Machine-learning estimates, not calculations

I4/m Ti5Se4(100) on I4/mmm NbGa3(101); surrogate r2SCAN+rVV10; W_sep 1.38 J m-2
PbClF(001)/tetragonal HfO2(001) stack; surrogate r2SCAN+rVV10; W_sep 0.32 J m-2
TaN(10-10) (P-6m2)/NaBr(100) stack; surrogate r2SCAN+rVV10 (remark: this method failed a lab check: work of separation); W_sep 0.3 J m-2
Ta5B6(010)/BaSnF6(11-20) stack; surrogate r2SCAN+rVV10 (remark: this method failed a lab check: work of separation); W_sep 0.45 J m-2
Pt2Te3(0001)/Pr2O2Se(0001) stack; surrogate r2SCAN+rVV10 (remark: this method failed a lab check: work of separation); W_sep 0.63 J m-2
TiSi2(010) (Fddd)/GaGeTe(0001) stack; surrogate r2SCAN+rVV10 (remark: this method failed a lab check: work of separation); W_sep 0.47 J m-2
SrNbO3(010)/Dy(10-10) stack; surrogate r2SCAN+rVV10; W_sep 2.7 J m-2
Ca2Si(100)/B(10-11) stack; surrogate r2SCAN+rVV10; W_sep 2.7 J m-2
Rh(001) bonded to LaAlO3(11−20) (rhombohedral perovskite structure); surrogate r2SCAN+rVV10 (remark: this method failed a lab check: a work of adhesion's change between two substrates); W_sep 1.73 J m-2
I4/m Ti5Se4(110) on Cmcm Pd3S(001); surrogate r2SCAN+rVV10; W_sep 1.66 J m-2
NdB6(111)/β-W(110) stack; surrogate r2SCAN+rVV10; W_sep 3.3 J m-2
LaSn3(111)/CrB(021) stack; surrogate r2SCAN+rVV10; W_sep 2.79 J m-2
F-43m ZnS(110) on P42/mnm CoF2(100); surrogate r2SCAN+rVV10; W_sep 0.29 J m-2
P6/mmm YGa2(10-11) on Cmcm ScGe2(010); surrogate r2SCAN+rVV10; W_sep 2.15 J m-2
CuAl2(101)/CaO(100) stack; surrogate r2SCAN+rVV10 (remark: this method failed a lab check: work of separation); W_sep 0.95 J m-2
P63/mcm Zr5Al3C(0001) on P63/mcm Y5Si3(0001); surrogate r2SCAN+rVV10; W_sep 2.69 J m-2
TiSe(10-10)/Pt3Ge(101) stack; surrogate r2SCAN+rVV10; W_sep 2.07 J m-2
Sr(0001)/rhombohedral Ga2O3(0001) stack; surrogate r2SCAN+rVV10 (remark: this method failed a lab check: work of separation); W_sep 2.52 J m-2
Mo3Si(110)/TbAs(100) stack; surrogate r2SCAN+rVV10; W_sep 2.77 J m-2
TmAu(111)/Ti6O(0001) stack; surrogate r2SCAN+rVV10; W_sep 3.19 J m-2
Rb3AuO(110)/GaP(110) stack; surrogate r2SCAN+rVV10; W_sep 0.46 J m-2
Pt2B(0001)/Ba2ZrO4(001) stack; surrogate r2SCAN+rVV10 (remark: this method failed a lab check: work of separation); W_sep 1 J m-2
Fe(110)/Ta3B2(111) stack; surrogate r2SCAN+rVV10; W_sep 4.89 J m-2
Sr(111) bonded to ZrO2(−111) (baddeleyite structure); surrogate r2SCAN+rVV10 (remark: this method failed a lab check: a work of adhesion's change between two substrates); W_sep 1.01 J m-2